Compound & Functional & Valence offset (film less substrate) [eV] \\
\hline
Fm-3m NaF(100) on R-3c TeO3(0001) & ML-r2SCAN+rVV10 with HSE06 band edges & 0.32 \\